Crystal  Symmetry  Functional  Maximum local magnetic moment [Bohr magnetons]
O5Re2V4  C2/m  ML-r2SCAN meta-GGA  1.69
CIr5NiScSn  Imm2  ML-r2SCAN meta-GGA  0.67